Surrogate-model predictions for materials that may not exist.

Within ML-r²SCAN with HSE06 band edges, Hf5Si3 on 4H-SiC(000-1) (remark: this method failed a lab check) is found to have an electron barrier of 1.06 eV.

6H-SiC(0001) contacted by PtSn was studied in ML-r²SCAN with HSE06 band edges (remark: this method failed a lab check), where its electron barrier equals 1.46 eV.

AlGaN2(0001) contacted by VPt2 was studied in ML-r²SCAN with HSE06 band edges (remark: this method failed a lab check), where its electron barrier equals 2.10 eV.

Within ML-r²SCAN with HSE06 band edges, Nb3Ga2 on 4H-SiC(000-1) (remark: this method failed a lab check) is found to have an electron barrier of 1.66 eV.

diamond(001) contacted by NiAs2 was studied in ML-r²SCAN with HSE06 band edges (remark: this method failed a lab check), where its electron barrier equals 4.37 eV.

Ge(110) contacted by Ta3B4 was studied in ML-r²SCAN with HSE06 band edges (remark: this method failed a lab check), where its electron barrier equals 0.51 eV.

Within ML-r²SCAN with HSE06 band edges, CaBi2 on CdTe(110) (remark: this method failed a lab check) is found to have an electron barrier of -0.05 eV.

TiRh3 on InAs(001) was studied in ML-r²SCAN with HSE06 band edges (remark: this method failed a lab check), where its electron barrier equals -0.28 eV.

Within ML-r²SCAN with HSE06 band edges, Rh3Te2 on ZnSe(001) (remark: this method failed a lab check) is found to have an electron barrier of 1.51 eV.

Si(001) contacted by Ti3Pt5 was studied in ML-r²SCAN with HSE06 band edges (remark: this method failed a lab check), where its electron barrier equals 0.56 eV.

HfGe2 on AlGaN2(10-10) was studied in ML-r²SCAN with HSE06 band edges (remark: this method failed a lab check), where its electron barrier equals 1.41 eV.

Within ML-r²SCAN with HSE06 band edges, c-BN(001) contacted by Pd3Sn (remark: this method failed a lab check) is found to have an electron barrier of 3.47 eV.

Within ML-r²SCAN with HSE06 band edges, ZnO(0001) contacted by Ni2Si (remark: this method failed a lab check) is found to have an electron barrier of -0.69 eV.

AlGaAs2(110) contacted by YRh2 was studied in ML-r²SCAN with HSE06 band edges (remark: this method failed a lab check), where its electron barrier equals 0.78 eV.

Within ML-r²SCAN with HSE06 band edges, F-terminated diamond(110) contacted by Y2Au (remark: this method failed a lab check) is found to have an electron barrier of 0.78 eV.

WB2 on ZnS(110) was studied in ML-r²SCAN with HSE06 band edges (remark: this method failed a lab check), where its electron barrier equals 1.30 eV.

O-terminated diamond(001) contacted by ScPt was studied in ML-r²SCAN with HSE06 band edges (remark: this method failed a lab check), where its electron barrier equals 3.84 eV.

3C-SiC(110) contacted by La5Si3 was studied in ML-r²SCAN with HSE06 band edges (remark: this method failed a lab check), where its electron barrier equals 0.56 eV.

GaN(10-10) contacted by Hf2Au was studied in ML-r²SCAN with HSE06 band edges (remark: this method failed a lab check), where its electron barrier equals 0.62 eV.

Ga2AsP(001) contacted by ErGa3 was studied in ML-r²SCAN with HSE06 band edges (remark: this method failed a lab check; 4f levels left out), where its electron barrier equals 0.83 eV.

Within ML-r²SCAN with HSE06 band edges, GaN(10-10) contacted by Mg2Cu (remark: this method failed a lab check) is found to have an electron barrier of 1.31 eV.

AlGaN2(000-1) contacted by PdCu3 was studied in ML-r²SCAN with HSE06 band edges (remark: this method failed a lab check), where its electron barrier equals 2.87 eV.

Within ML-r²SCAN with HSE06 band edges, GaAs(001) contacted by PdH (remark: this method failed a lab check) is found to have an electron barrier of 0.67 eV.

Ge(110) contacted by YIn3 was studied in ML-r²SCAN with HSE06 band edges (remark: this method failed a lab check), where its electron barrier equals 0.50 eV.